Approximate values from a learned model for possibly hypothetical materials (not calculations):

Formula & Space group & System & Functional & Remark & Result \\
\hline
PtSn4 on Ge(111) & - & - & ML-r2SCAN with HSE06 band edges & this method failed a lab check & n-type Schottky barrier 0.69 eV \\
Y$_{x}$Bi$_{1-x}$ScO$_{3}$ (x = 0.5)/CaHfO$_{3}$ interface, (001) orientation, at the in-plane lattice constant of SrTiO$_{3}$ & - & - & an ML model of a dielectric-dependent hybrid with spin–orbit coupling & this method failed a lab check & VBO (Y$_{0.5}$Bi$_{0.5}$ScO$_{3}$ − CaHfO$_{3}$) 1.40 eV \\
amorphous Cu45Al13Ta32Zr10 & - & - & ML-DFT (r2SCAN) & a learned potential made the glass & energy of formation ΔE$_{f}$ 0.02 eV per atom \\
NaTa0.25Sb0.75O3/KTaO3 on Sr0.5Pb0.5Hf0.5Sn0.5O3(001) & - & - & an ML model of a dielectric-dependent hybrid with spin–orbit coupling & this method failed a lab check & CBO (KTaO$_{3}$ − NaTa$_{0.25}$Sb$_{0.75}$O$_{3}$) 0.57 eV \\
amorphous Ag46Se39Te15 & - & - & ML-r2SCAN+rVV10 & a learned potential made the glass & energy of formation ΔE$_{f}$ -0.02 eV per atom \\
Bi$_{26}$In$_{3}$SrSb$_{8}$ & Fmm2 & - & ML-r2SCAN+rVV10 & - & enthalpy of formation -0.03 eV per atom \\
Bi$_{2}$C$_{2}$O$_{7}$ & C2/m & - & ML-DFT (r2SCAN) & - & electronic dielectric constant 4.22 \\
Sr$_{3}$Ba$_{3}$Sb$_{2}$As$_{4}$ & P$\bar{6}$2m & point defect Va$_{\mathrm{As}}$ & ML-DD-RSH-CAM & further charges may be stable & (0/-1) level relative to the valence band maximum 0.86 eV \\
Cu$_{2}$Sm$_{2}$Rb$_{2}$Te$_{5}$ & C2/c & (20$\bar{1}$) surface plane, from the bulk band edges & ML-DFT (r2SCAN) & 4f levels left out & ionization energy 3.76 eV \\
Ba$_{15}$Te$_{4}$Se$_{8}$O$_{3}$ & P1 & - & ML-r2SCAN+rVV10 & - & effective mass of electrons 0.71 m_0 \\
Cu2CdSiSeTe3 & Cm & - & ML-r2SCANh & without LO-TO splitting & ω$_{max}$(Γ) 385 cm⁻¹ \\
PdZn/a-Al$_{2}$O$_{3}$ stack & - & - & ML-DFT (r2SCAN) & a learned potential made the glass & W$_{sep}$ (unrelaxed) 0.94 J/m^2 \\
Ag2Co2GeO6 & C2/m & - & ML-r2SCAN+U & - & effective mass of electrons 0.79 m_0 \\
Ir$_{6}$CoMnSr$_{2}$ & P4/mbm & - & ML-r2SCAN+rVV10 & - & compression modulus 163 GPa \\
amorphous Ti41Zr25Al22Hf12 oxide & - & - & ML-r2SCAN with HSE06's shift & a learned potential made the glass; this method failed a lab check & predicted optical band gap (Tauc) 4.27 eV \\
Ni$_{4}$HfSb$_{2}$ & P4$_{2}$/mnm & (100) surface plane & ML-DFT (r2SCAN) & - & electron work function 4.15 eV \\